Within ML-r²SCAN, the (001) facet of CuRhMg (Imma) is found to have a surface energy γ of 1.62 J/m2.
Within ML-r²SCAN, Ti with Sb in solid solution (750 K) is found to have a Gibbs energy of GB segregation of -0.30 eV.
Within ML-RPBE, the (100) surface of NbNiAs (Pnma) is found to have a H adsorption energy (RPBE) of -0.49 eV.
Within ML-r2SCAN+rVV10, monolayer MoSe2 on TiN(100) is found to have a W_ad (unrelaxed) of 0.73 J/m2.
Within ML-r²SCAN, Mg2La5Si2 (Cmce) is found to have a plasma frequency ω_p of 1.74 eV.
Within ML-r2SCAN+rVV10, amorphous (GeO2)0.844(Ta2O5)0.156 (remark: a learned potential made the glass) is found to have a modulus of elasticity in tension of 60 GPa.
FeLiNa6F11 (R-3m) was studied in ML-r2SCAN+U, where its average electron effective mass equals 9.7 mₑ.
PaCa5Rb3PoO12 (P4/nmm) was studied in ML-HSE06, where its clamped-ion dielectric permittivity ε(∞) equals 3.34.